{"formula": "amorphous Zr0.58Al0.42O1.13N0.44", "xc": "ML-r2SCAN+rVV10", "remark": "a learned potential made the glass", "average bond length d_avg [Å]": 2.042}
{"formula": "amorphous Zn75N25", "xc": "ML-r2SCAN", "remark": "a learned potential made the glass", "average bond length d_avg [Å]": 2.448}
{"formula": "amorphous B0.51N0.42H0.07 (2.849 g/cc)", "xc": "ML-r2SCAN+rVV10", "remark": "a learned potential made the glass", "average bond length d_avg [Å]": 1.541}
{"formula": "amorphous Si65Al17Sr10Li8 oxide", "xc": "ML-r2SCAN+rVV10", "remark": "a learned potential made the glass", "average bond length d_avg [Å]": 1.829}
{"formula": "amorphous Al2O3-CaO-SiO2 (molar ratio 28.2:55.1:16.7)", "xc": "ML-r2SCAN+rVV10", "remark": "a learned potential made the glass", "average bond length d_avg [Å]": 2.086}
{"formula": "amorphous HfO2-GeO2-TiO2-Al2O3 (molar ratio 53.3:26.7:17.4:2.6)", "xc": "ML-r2SCAN+rVV10", "remark": "a learned potential made the glass", "average bond length d_avg [Å]": 2.001}
{"formula": "amorphous Hf68Al22Mo10 oxynitride with 48% N", "xc": "ML-r2SCAN+rVV10", "remark": "a learned potential made the glass", "average bond length d_avg [Å]": 2.085}
{"formula": "amorphous Ge57Sn8Se18Te17", "xc": "ML-r2SCAN+rVV10", "remark": "a learned potential made the glass", "average bond length d_avg [Å]": 2.591}